## amorphous (HfO2)0.528(SiO2)0.376(CaO)0.081(Al2O3)0.015
ML-r2SCAN+rVV10 results
remark: a learned potential made the glass
material density: 6.0 g/cc

## ScCo2Ru2 (space group F-43m, #216)
ML-PBEsol+SOC results
electron-phonon resistivity at 300 K: 57 uOhm cm

## TiSi11Mo25Au (space group P4/m, #83)
ML-r2SCAN results
incompressibility: 253 GPa

## C8H7Cl2N3Se (space group P-1, #2)
ML-HSE06 results
estimated electronic band gap: 3.1 eV

## In0.25Ga0.75As0.25Sb0.75/In0.8125Al0.0625Ga0.125As on InAs(001)
ML-HSE06+SOC results
remark: this method failed a lab check
barrier height for holes going from In0.25Ga0.75As0.25Sb0.75 to In0.8125Al0.0625Ga0.125As: 0.5 eV

## amorphous Ge37Sb15S48
an ML model of a learned potential results
mass density ρm: 3.8 g/cc

## Mg2Be2Al9Co3Ni14Rh6 (space group P4/mmm, #123)
ML-r2SCAN results
electron-phonon resistivity at 300 K: 12 uOhm cm

## amorphous Al0.61Si0.32Ti0.07O1.499N0.13
ML-r2SCAN results
remark: a learned potential made the glass
form. energy: -2.9 eV per atom

## Y (0001) on top of Nb2O5 (111)
ML-r2SCAN+rVV10 with HSE06 band edges results
n-type SBH: 0.3 eV

## CrMnSi2 (space group P2_1, #4)
ML-r2SCAN, quasi-harmonic to first order results
αV/3 at 300 K (r2SCAN): 10 ×10⁻⁶ K⁻¹

## Ag2GaAlS4 (space group I-4, #82), Sr on the Ag site (SrAg)
ML-r2SCAN with HSE06 band edges results
remark: further charges may be stable
(+/0) charge transition level above the VBM: 2.7 eV

## Ni3Pd (space group Pm-3m), (211) surface
ML-r2SCAN results
workfunction: 4.6 eV

## ZrTiNb3In (space group P4mm, #99)
ML-r2SCAN+rVV10 results
shear elastic modulus: 37 GPa

## amorphous (Bi2O3)0.379(SiO2)0.621
ML-r2SCAN results
remark: a learned potential made the glass
static dielectric constant ε0: 15

## crystalline Ti3AlC4 on amorphous HfSiO4
ML-r2SCAN results
remark: a learned potential made the glass
unrelaxed work of separation: 2.5 J/m2

## cubic YN (100) on rhombohedral CaPtF6 (11-20)
ML-r2SCAN+rVV10 results
remark: this method failed a lab check
work of separation (WoS): 1.4 J/m2

## CuAu-type NbIr (100)/cubic RbCl (100)
ML-r2SCAN+rVV10 with HSE06 band edges results
remark: this method failed a lab check
n-type SBH: 1.2 eV

## NaSrMgCd5P5 (space group C2/m, #12), N on the P site (NP), in the growth that favours it most
ML-r2SCAN with HSE06 band edges results
remark: further charges may be stable
energy of defect formation with the Fermi level at the gap centre: 1.9 eV

## amorphous Si40P24Na25Ba11 oxide
ML-r2SCAN+rVV10 results
remark: a learned potential made the glass
modulus of elasticity in tension: 45 GPa

## ScPt3/AlGaN2 (000-1) metal-semiconductor junction
ML-r2SCAN with HSE06 band edges results
remark: this method failed a lab check
n-type SBH: 1.8 eV

## oP10-CrB4 (001)/zircon-type YVO4 (100)
ML-r2SCAN+rVV10 with HSE06 band edges results
remark: this method failed a lab check
n-type SBH: 0.5 eV

## SrSnO3/AgTaO3 heterostructure, strained to PbTiO3 (001)
an ML model of a dielectric-dependent hybrid+SOC results
remark: this method failed a lab check
barrier height for electrons going from SrSnO3 to AgTaO3: -0.1 eV

## Sr2GeSe2O2 (space group Ama2, #40)
ML-r2SCAN+rVV10 results
CBM effective mass: 0.5 m_e

## AcOF (space group P2/c, #13)
ML-r2SCAN+rVV10 results
estimated electronic band gap: 4.6 eV

## K2Rb4Zr3Pb6O15 (space group P-3c1, #165)
ML-r2SCANh results
clamped-ion dielectric permittivity ε(∞): 3.9

## NdCoP2 (space group P4/nmm, #129)
ML-r2SCAN results
shear elastic modulus: 69 GPa

## monolayer ZrS2 on TiSe2
ML-r2SCAN+rVV10 with HSE06 band edges results
remark: this method failed a lab check
n-type SBH: 0.5 eV

## Cr6C5N (space group P6_3/mmc, #194), neutral N vacancy (VN), N-rich
ML-r2SCAN results
E_form: 2.7 eV

## FeGaCrO4 (space group P4_122, #91)
ML-r2SCAN+U results
remark: without LO-TO splitting
highest optical phonon frequency at Γ: 699 cm-1

## BaCuTaO6 (space group P312, #149)
ML-r2SCAN results
CBM effective mass: 6 m_e

## LaY3Hf5N9 (space group Pmmm, #47)
ML-r2SCAN results
estimated electronic band gap: 0.0 eV

## PdSn/diamond (100) metal-semiconductor junction
ML-r2SCAN results
interface energy: 4.7 J/m2